ML-r2SCAN predicts that InOIr2 [I4/mmm, no. 139] has a plasma frequency of 4.84 eV.

ML-r2SCAN gives Na3Cd3OsO8 [R-3m, no. 166] a formation energy of -1.38 eV per atom.